Output of a DFT surrogate:

ML-r2SCAN run on YAl2Pt7Rh14 (space group P1) finished: vibrational free energy at 200 K = 7 meV per atom
ML-r2SCAN run on monoclinic BaMg2Au (space group Pm, #6) finished: total magnetic moment per atom = 0.00 Bohr magnetons per atom
ML-r2SCAN run on rhombohedral Ti21Nb21Co3Si5N7 (space group R3, #146) finished: spin polarization ratio at the Fermi level = -3 %
ML-r2SCAN run on CoScTe (space group Pnma) finished: reflectance (λ = 450 nm) = 47 %
ML-r2SCAN run on CaLa5Sr4 (space group P4/mmm) (remark: probably metallic, and in good metals electrons carry most of the heat) finished: minimal lattice thermal conductivity (k_min) = 0.27 W/mK
ML-r2SCAN run on tetragonal YIrGaSn4 (space group P4/mmm, #123) finished: average sound velocity = 2.1 km/s
ML-r2SCAN run on orthorhombic SrPtMg2 (space group P2_12_12, #18) finished: ε_2^inter(5 eV) = 3.2
ML-r2SCAN run on hexagonal GdZn5 (space group P6/mmm, #191) finished: elastic tensor component C33 = 170 GPa